formula  method  remark  WF_eff [eV]
BaCo on amorphous Al2O3  ML-r²SCAN  a learned potential made the glass; this method failed a lab check  3.23
CoV on amorphous ZrO2 with 7 O/nm² between them  ML-r²SCAN  a learned potential made the glass; this method failed a lab check  4.38
Al2O3 covered by Zr3Ca  ML-r²SCAN  a learned potential made the glass; this method failed a lab check  3.30
HfO2 covered by crystalline Cr3Hf  ML-r²SCAN  a learned potential made the glass; this method failed a lab check  3.67
Al2O3 covered by Ga  ML-r²SCAN  a learned potential made the glass; this method failed a lab check  3.97
Al2O3 covered by Ga3Zr  ML-r²SCAN  a learned potential made the glass; this method failed a lab check  3.99
HfSiO4 covered by Os3Ti, with 2 interfacial O atoms per nm²  ML-r²SCAN  a learned potential made the glass; this method failed a lab check  4.66
ZrO2 covered by crystalline Ti3Au  ML-r²SCAN  a learned potential made the glass; this method failed a lab check  3.69
Al2O3 covered by BaRu  ML-r²SCAN  a learned potential made the glass; this method failed a lab check  3.27
Ti3Cd on amorphous ZrO2 with 7 O/nm² between them  ML-r²SCAN  a learned potential made the glass; this method failed a lab check  3.66
crystalline Sc3YN4 on amorphous HfO2  ML-r²SCAN  a learned potential made the glass; this method failed a lab check  3.95
HfSiO4 covered by crystalline ZrC, with 7 interfacial O atoms per nm²  ML-r²SCAN  a learned potential made the glass; this method failed a lab check  4.04
ZrO2 covered by crystalline Zr3Cu  ML-r²SCAN  a learned potential made the glass; this method failed a lab check  3.64
SiO2 covered by RuTl  ML-r²SCAN  a learned potential made the glass; this method failed a lab check  3.78
Al2O3 covered by crystalline Pt3WC4  ML-r²SCAN  a learned potential made the glass; this method failed a lab check  4.72
SiO2 covered by crystalline Ta3Lu  ML-r²SCAN  a learned potential made the glass; this method failed a lab check  3.66
SiO2 covered by largely disordered Pt3Zr  ML-r²SCAN  a learned potential made the glass; this method failed a lab check  4.32
HfO2 covered by crystalline CrNb, with 2 interfacial O atoms per nm²  ML-r²SCAN  a learned potential made the glass; this method failed a lab check  3.84
Hf3Ni on amorphous ZrO2 with 2 O/nm² between them  ML-r²SCAN  a learned potential made the glass; this method failed a lab check  3.61
HfO2 covered by La3Tl  ML-r²SCAN  a learned potential made the glass; this method failed a lab check  3.27
HfO2 covered by crystalline MoNb, with 4.5 interfacial O atoms per nm²  ML-r²SCAN  a learned potential made the glass; this method failed a lab check  4.12
Ru3Cu on amorphous ZrO2  ML-r²SCAN  a learned potential made the glass; this method failed a lab check  4.38
Ti3Be on amorphous SiO2  ML-r²SCAN  a learned potential made the glass; this method failed a lab check  3.74
ZrO2 covered by Ta3Ga  ML-r²SCAN  a learned potential made the glass; this method failed a lab check  3.99